ML-r²SCAN predicts that ditantalum silicide/InAlAs2(110) has an interface energy of 1.48 J/m². ML-r²SCAN gives Mg2Y/indium phosphide (001) an interface energy of -1.32 J/m². ML-r²SCAN gives ZrNi3/InGaP2(110) an interface energy of 0.41 J/m². ML-r²SCAN gives zirconium dodecaboride/InGaP2(001) an interface energy of 1.25 J/m². ML-r²SCAN predicts that Os on β-Ga2O3(-201) has an interface energy of 3.29 J/m². ML-r²SCAN gives PdZn/zinc sulfide (001) an interface energy of 1.25 J/m². ML-r²SCAN gives yttrium monosulfide/Ga2AsP(110) an interface energy of 0.35 J/m². ML-r²SCAN predicts that Mg2Cu/4H-SiC(000-1) has an interface energy of 1.43 J/m². ML-r²SCAN predicts that ruthenium dioxide/Cd2SeTe(110) has an interface energy of 0.11 J/m². ML-r²SCAN gives titanium monosulfide/InGaAs2(110) an interface energy of 0.91 J/m². ML-r²SCAN gives samarium/gallium arsenide (110) an interface energy of -3.31 J/m². ML-r²SCAN predicts that Rh2Si on InGaP2(110) has an interface energy of 0.68 J/m². ML-r²SCAN predicts that dinickel phosphide/silicon(111) has an interface energy of 0.34 J/m². ML-r²SCAN predicts that Ta2Si on AlN(10-10) has an interface energy of 2.66 J/m². ML-r²SCAN gives CuGa2/InAlAs2(110) an interface energy of 0.65 J/m². ML-r²SCAN predicts that platinum dibismuthide/cadmium sulfide (0001) has an interface energy of 0.56 J/m². ML-r²SCAN predicts that erbium monosilicide/zinc oxide (10-10) has an interface energy of -2.84 J/m². ML-r²SCAN gives PdPb2/zinc telluride (001) an interface energy of 0.46 J/m². ML-r²SCAN gives NbH2 on AlGaSb2(001) an interface energy of 1.00 J/m². ML-r²SCAN predicts that dicobalt phosphide/germanium(111) has an interface energy of 1.06 J/m². ML-r²SCAN gives zirconium trialuminide/AlGaN2(000-1) an interface energy of 0.46 J/m². ML-r²SCAN predicts that RhGa/β-Ga2O3(010) has an interface energy of 1.58 J/m². ML-r²SCAN gives Nb6C5/boron arsenide (110) an interface energy of 1.46 J/m². ML-r²SCAN predicts that YGa2/silicon(001), with Al segregated at the interface has an interface energy of 0.72 J/m². ML-r²SCAN predicts that LaOs2 on AlGaAs2(110) has an interface energy of -0.91 J/m². ML-r²SCAN gives NbNi3/zinc oxide (000-1) an interface energy of 0.56 J/m². ML-r²SCAN gives YTe on AlN(000-1) an interface energy of 1.31 J/m². ML-r²SCAN predicts that ZrMo2/zinc oxide (000-1) has an interface energy of -3.87 J/m². ML-r²SCAN predicts that copper diselenide/gallium arsenide (001) has an interface energy of 0.19 J/m². ML-r²SCAN gives IrSn2/InAlAs2(110) an interface energy of 0.86 J/m². ML-r²SCAN predicts that PdCoO2 on GaN(10-10) has an interface energy of -0.45 J/m². ML-r²SCAN predicts that rhenium trioxide/N-terminated diamond(111) has an interface energy of 1.04 J/m².